{"formula": "amorphous Sb95Hf5 oxide", "xc": "ML-r²SCAN+rVV10", "remark": "a learned potential made the glass", "density [g/cm³]": 5.84}
{"formula": "glassy zirconium silicon lanthanum oxide (Si/(Zr+Si+La) = 0.22, La/(Zr+Si+La) = 0.05)", "xc": "ML-r²SCAN+rVV10", "remark": "a learned potential made the glass", "density [g/cm³]": 4.87}
{"formula": "glassy lanthanum silicon calcium oxide (Si/(La+Si+Ca) = 0.36, Ca/(La+Si+Ca) = 0.27)", "xc": "ML-r²SCAN+rVV10", "remark": "a learned potential made the glass", "density [g/cm³]": 4.34}
{"formula": "glassy aluminum silicon strontium oxide (Si/(Al+Si+Sr) = 0.3, Sr/(Al+Si+Sr) = 0.06)", "xc": "ML-r²SCAN+rVV10", "remark": "a learned potential made the glass", "density [g/cm³]": 2.94}
{"formula": "glassy Se-As-Te (30 at.% As and 5 at.% Te, balance Se)", "xc": "ML-r²SCAN+rVV10", "remark": "a learned potential made the glass", "density [g/cm³]": 4.47}
{"formula": "glassy germanium tellurium tin boron oxide (Te/(Ge+Te+Sn+B) = 0.26, Sn/(Ge+Te+Sn+B) = 0.1, B/(Ge+Te+Sn+B) = 0.07)", "xc": "ML-r²SCAN+rVV10", "remark": "a learned potential made the glass", "density [g/cm³]": 4.54}
{"formula": "glassy SrSiON (30 at.% Sr, 14.8 at.% Si, 46.4 at.% O and 8.8 at.% N)", "xc": "ML-r²SCAN+rVV10", "remark": "a learned potential made the glass", "density [g/cm³]": 4.10}
{"formula": "glassy Ge-Al-Te (30 at.% Al and 29 at.% Te, balance Ge)", "xc": "ML-r²SCAN+rVV10", "remark": "a learned potential made the glass", "density [g/cm³]": 4.80}